In place of calculations or measurements, all entries below give a machine-learned model's estimate of what the named method would yield. Some random noise has been added.

Checked the ML-HSE06 pairwise binding energy for an extra Ni atom on the monolayer with one Au atom adsorbed on the sheet as its nearest neighbour in monolayer WS2 (remark: all defects neutral) and got 2.2 eV.
The ML-HSE06 functional places the pair binding energy (energy of the isolated neutral defects minus that of the neutral pair) for an extra Zr atom between lattice sites next to the W-on-Ti substitution in TiO2 (P42/mnm) at 0.8 eV.
The pair binding strength (energy by which the neutral pair lies below its separate neutral constituents) that ML-HSE06 assigns to interstitial Pt immediately neighbouring a single Co interstitial in Y2O3 is 1.3 eV.
The ML-HSE06 data give the binding energy for the nearest-neighbour pair of a single Sb atom replacing As and a single Te atom replacing As in zinc-blende BAs (remark: all defects neutral) as about 0.8 eV.
Result for substitutional Y on the Si site and interstitial Cr in adjacent positions in the Si2N2O lattice, ML-HSE06 level, defect binding energy (pair and separate parts all uncharged, positive means bound): about 5.65 eV.
[ML-HSE06] The association energy (energy released on pairing, with all species neutral) for the Mo monovacancy with the Sb_Te substitutional defect as its nearest neighbour in monolayer MoTe2 is 0.6 eV.
For reference, the ML-HSE06 binding energy (separated minus paired, all defects neutral) for Be substituting for Sr with one C atom in place of a host O atom as its nearest neighbour in SrTiO3 is 0.3 eV.
